Surrogate-model predictions

{"formula": "monoclinic hafnium oxide", "sg": "No. 14", "case": "complex formed by silicon substituting for oxygen and iron substituting for hafnium", "xc": "ML-HSE06", "complex binding energy for Fe_Hf′′ + Si_O′′ ⇌ (Fe_Hf-Si_O)′′′′ (positive if bound) [eV]": -0.26}